Approximate values from a learned model for real and hypothetical materials

With ML-PBEsol, we obtain for Hf3Zr9Zn5Te6 in P6/mmm, no. 191 a density of states at the Fermi level of 0.463 per eV per atom.